# Learned estimates of DFT results for real and hypothetical materials (not calculations)

ML-r2SCAN+rVV10 on a learned potential's paths run on C5H4BrNO3 (space group Pna21), H migration by the vacancy mechanism, charge: 1, path: the easiest finished: migration barrier = 0.68 eV
ML-r2SCAN on a learned potential's paths run on ThAl2 (space group Fd-3m), Al migration by the vacancy mechanism, path: the easiest finished: migration barrier = 0.79 eV